Properties predicted by machine learning for possibly hypothetical materials:

ML-r2SCAN+rVV10 predicts that P₁₄H₁₈AgN₄O₁₄ (P1̄) has an electron density of states mass of 7.9 m_e.
ML-r2SCAN predicts that USiS₃ (P2₁/c) has an electron density of states mass of 6.4 m_e.
ML-r2SCAN predicts that TlPdO(PO4) (Pnna) has an electron density of states mass of 1.90 m_e.
ML-r2SCAN+rVV10 gives Tl24H20Cd2Br2N12O2 (P-1) an electron density of states mass of 1.05 m_e.
ML-r2SCAN+rVV10 gives K₅At₄F (I4/mmm) an electron density of states mass of 0.30 m_e.
ML-r2SCAN+rVV10 predicts that KHg3Br7 (C2/m) has an electron density of states mass of 0.43 m_e.
ML-r2SCAN gives Sr2Ca3Mg9Ni6O20 (P-1) an electron density of states mass of 5.7 m_e.
ML-r2SCAN+U+rVV10 predicts that Fe(NH₃)F₃ (Aem2) has an electron density of states mass of 25.4 m_e.
ML-r2SCAN+rVV10 predicts that Na₆AlAtI₃Br₅ (P1) has an electron density of states mass of 0.35 m_e.
ML-r2SCAN+U gives BaCo(SO₄)₂ (R3̄) an electron density of states mass of 20.1 m_e.
ML-r2SCAN+rVV10 predicts that Cs₁₅In₅Bi₄Sb₆ (Ibam) has an electron density of states mass of 1.17 m_e.
ML-r2SCAN gives Rb₂Mo₅O₁₆ (C2/c) an electron density of states mass of 6.7 m_e.